Estimates, from a fitted model

# ML-estimated highest optical phonon frequency [cm-1]; ML-estimated volume per atom V₀ [Å³]; ML-estimated characteristic Debye temperature [K]
Cr2Cs3O4 = 664, 21, 216
FeI10La6 = 190, 40, 131
FeGe4MnO13Y = 899, 12.4, 476
Rb0.4K1.6PtI6 = 191, 39, 111
Ge1.007S1.95Se0.05 = 441, 25, 237
Cr2Cu2Ge4O13 = 902, 11.6, 465
NiGa2Te4 = 247, 27, 186
Bi2DyNTe4 = 345, 29, 153
LaH0.92I1.25Cl0.75 = 905, 28, 181
H9NiRe = 2251, 8.0, 324
FeS4SnTl2 = 359, 26, 175
F6Se = 836, 14.8, 152
Ag7BrMnO14P4 (Cc) = 1050, 13.8, 262
Er2Ir3Sn5 = 215, 21, 234
Ho6WS12 = 403, 21, 283
Br4NaTl = 219, 33, 115
CuO5PbTb2 = 670, 13.9, 338
Na3TaO8 = 879, 12.4, 342
FeTe2O = 436, 21, 213
Rb2WF6 = 599, 17.1, 217
C6Cs2KLi6Mn = 1357, 19.1, 265
Cs2Zr0.992Re0.008Cl6 = 324, 31, 148
CrGe2KO6 (C2/c) = 900, 12.8, 468
F6Rb2Ru = 597, 16.6, 221
BaCu3O12Ti4 = 743, 10.6, 552
Cl6Cs3Tl = 275, 35, 115
Ti2Co0.14Cr0.86O5 = 784, 10.8, 640
Fe1.02Te0.76Se0.24 = 259, 21, 193
AgAl2Cs = 324, 29, 183
Cs2HfBr6 (Fm-3m) = 217, 36, 121
YbP2Os2 (I4/mmm) = 468, 15.6, 278
AuMg3Sc4 = 274, 22, 314